{"formula": "Co (0001) on TeO₂ (101) (paratellurite type)", "xc": "ML-r²SCAN+rVV10", "remark": "this method failed a lab check", "work of separation [J/m²]": 1.19}
{"formula": "CsNaThTl₂Pb₂S₆", "sg": "P2/m, no. 10", "case": "(103̄) slab", "xc": "ML-r²SCAN+rVV10", "ionization potential [eV]": 4.36}
{"formula": "Ta4Si7", "sg": "Cm", "xc": "ML-DFT (r2SCAN)", "estimated band gap [eV]": 0.00}
{"formula": "BiMgTeI₃", "sg": "P3m1, no. 156", "xc": "ML-r²SCAN+rVV10", "estimated band gap [eV]": 1.84}